Surrogate-model predictions

When C on N's site next to interstitial Cr in α-GaN is calculated with estimated HSE06, the binding energy for C_N(0) + Cr_i(+2) → C_N–Cr_i(+2) is 2.03 eV.
When C at an O site beside Ag at a Ga site in β-Ga2O3 is calculated with estimated HSE06, the energy gain upon Ag_Ga(-2) + C_O(+4) → Ag_Ga–C_O(+2) is 3.88 eV.
We ran surrogate r2SCAN on Hf hopping via vacancies in ZnTe (F-43m) (zinc-blende, on Zn's site, paired with a vacancy of Zn, charge 0) and found that its long-range migration barrier is 1.46 eV.
We ran ML-HSE06 on a complex of barium at a zirconium site and substitutional antimony on the zirconium sublattice in monoclinic ZrO2 and found that its fixed-charge binding energy (q = +2) is 0.34 eV.
When the Cd_Hf-Sn_Hf complex in monoclinic HfO2 (P21/c) is calculated with ML-predicted HSE06, the energy lowering upon pairing, Cd_Hf(-2) + Sn_Hf(-2) → Cd_Hf–Sn_Hf(-4) is -0.53 eV.
We ran estimated HSE06 on the nearest-neighbour configuration of a single N atom replacing O and Fe at an interstitial site in MgO (Fm-3m) (remark: shallow levels aren't counted) and found that its +3/+2 level relative to the VBM is 0.67 eV.
We ran surrogate HSE06 on the V_Si-Na_i pair in α-quartz SiO2 and found that its charge-conserving binding energy for v_Si(-1) + Na_i(+1) → v_Si–Na_i(0) is 2.47 eV.
We ran ML-estimated HSE06 on S at a Si site next to an extra, interstitial Cu atom in silicon and found that its reaction energy gain for S_Si(0) + Cu_i(+1) → S_Si–Cu_i(+1) is 0.94 eV.
We ran ML-HSE06 on Be at a Ga site beside Al in place of one Ga atom in cubic GaAs and found that its binding energy, neutral complex from neutral partners is -0.02 eV.
When Li on Zn's site next to Lu on In's site in crystalline InGaZnO4, with Ga and Zn ordered in rows is calculated with ML-predicted HSE06, the binding energy (positive if they attract) (between neutral defects) is 0.06 eV.
We ran ML-predicted HSE06 on interstitial F next to interstitial F in h-BN (remark: shallow levels aren't counted) and found that its 0/-2 level, VBM-referenced is 3.19 eV.
When In substituting for Mo beside Ga on the S site in molybdenite (MoS2) (P63/mmc) is calculated with ML-estimated HSE06, the binding energy when E_F lies at the valence band's top is 1.07 eV.
When a complex of one Bi atom in place of a host Ge atom and the Ni_i defect at nearest-neighbour separation in germanium is calculated with ML-estimated HSE06, the binding energy (positive if they attract) (Bi_Ge(+1) + Ni_i(0) → Bi_Ge–Ni_i(+1)) is -0.1 eV.
When the Zn_Si–V_Si complex [-3] in SiC (4H) is calculated with ML-estimated HSE06, the migration barrier is 3.3 eV.
We ran estimated HSE06 on Mg on W's site next to Mg on W's site in bulk 2H-WSe2 (remark: shallow levels aren't counted) and found that its transition level above valence band (0/-1) is 0.59 eV.
When Cd interstitial in the +2 charge state in GeO2 (P3121) (α-quartz) is calculated with ML-estimated HSE06, the migration barrier is 0.26 eV.
When the H interstitial immediately neighbouring substitutional Ta on the Zr site in Hf0.5Zr0.5O2 in hafnia's polar orthorhombic form, with Hf and Zr in alternate (001) planes is calculated with estimated HSE06 (remark: shallow levels aren't counted), the +2/0 level relative to the VBM is 3.77 eV.
When Mn interstitial in charge state +2 in rhombohedral LaAlO3 is calculated with ML-estimated HSE06, the migration barrier is 1.55 eV.
We ran ML-predicted HSE06 on the Cr interstitial with F occupying one P site as its nearest neighbour in zinc-blende GaP (F-43m) and found that its defect-pair binding energy for F_P(0) + Cr_i(+1) → F_P–Cr_i(+1) is 1.02 eV.
When a complex of nitrogen at the germanium position and vanadium at the germanium position in zinc-blende Si0.5Ge0.5 (alloy with ordered site occupancy) is calculated with ML-predicted hybrid DFT (HSE06), the complex binding energy ((N_Ge–vanadium_Ge) (q = +2) from N_Ge (q = +1) + vanadium_Ge (q = +1), isolated defects minus complex) is -0.04 eV.
We ran ML-estimated HSE06 on carbon on the aluminum site next to a sulfur atom occupying a nitrogen site in wurtzite AlN (remark: shallow levels aren't counted) and found that its E(0/-1) − E_VBM is 4.33 eV.
We ran ML-predicted r2SCAN on Ni migration by the vacancy mechanism in In2O3 (Ia-3) (bixbyite, on In's site, paired with a vacancy of In, charge +4) and found that its migration enthalpy is 2.67 eV.
When a complex of a Cl interstitial and a Co interstitial in zinc-blende InP is calculated with ML-predicted HSE06 (remark: shallow levels aren't counted), the transition level below conduction band (+2/+1) is 0.87 eV.
We ran ML-HSE06 on a complex of Se substituting for O and Ti on the Al site in α-Al2O3 (remark: shallow levels aren't counted) and found that its transition level for +2/+1 relative to the VBM is 1.26 eV.